These calculated values have been blurred a little, so none is exact.

We consider LaAlO3/SrTiO3 on LaAlO3(001), for which the approximate dielectric-dependent hybrid+SOC valence band discontinuity ΔEv (positive if higher in LaAlO3) is 0.07 eV.
For a system consisting of a ZnS1−xTex (x = 0.75)/CdS1−xSex (x = 0.9375) heterostructure, pseudomorphic on GaSb(001), the approximate HSE06+SOC valence band discontinuity ΔEv (positive if higher in ZnS0.25Te0.75) is 0.6 eV.
Within approximate dielectric-dependent hybrid+SOC, the valence band discontinuity ΔEv (positive if higher in CaSn0.75Ti0.25O3) for a CaSnxTi1−xO3 (x = 0.75)/LaGaxSc1−xO3 (x = 0.75) heterostructure, pseudomorphic on LaGa0.75Sc0.25O3(001) comes to about -0.30 eV.
For reference, the approximate HSE06+SOC valence band discontinuity ΔEv (positive if higher in In0.125Al0.625Ga0.25As0.0625P0.4375Sb0.5) for an In0.125Al0.625Ga0.25As0.0625P0.4375Sb0.5/InxAl1−xAs (x = 0.5) heterostructure, pseudomorphic on InP(001) is 0.25 eV.
If you need the valence band discontinuity ΔEv (positive if higher in GaAs) for GaAs/Al0.25Ga0.75As on GaAs(001), approximate HSE06+SOC gives about 0.11 eV.
In the approximate HSE06+SOC description of a MgTe/CdSe1−xTex (x = 0.4375) heterostructure, pseudomorphic on CdSe0.5625Te0.4375(001), the valence band discontinuity ΔEv (positive if higher in MgTe) is -0.27 eV.
The approximate HSE06+SOC data give the valence band discontinuity ΔEv (positive if higher in GaAs) for a GaAs/In0.3125Al0.6875As0.0625P0.9375 heterostructure, pseudomorphic on GaAs(001) as 0.88 eV.
For the valence band discontinuity ΔEv (positive if higher in β-Al0.5In0.5GaO3) of a β-AlxIn1−xGaO3 (x = 0.5)/β-Ga2O3 heterostructure, pseudomorphic on β-Ga2O3(010) (remark: this method failed a lab check: barrier for holes), approximate dielectric-dependent hybrid+SOC yields 0.12 eV.
The table lists the approximate HSE06+SOC valence band discontinuity ΔEv (positive if higher in GaAs0.1875P0.8125) for GaAs0.1875P0.8125/GaAs on GaAs(001) as -0.20 eV.
If approximate HSE06+SOC is used for a MgS0.875Se0.0625Te0.0625/ZnxMg1−xSe (x = 0.9375) heterostructure, pseudomorphic on GaAs(001), the resulting valence band discontinuity ΔEv (positive if higher in MgS0.875Se0.0625Te0.0625) is about -0.69 eV.
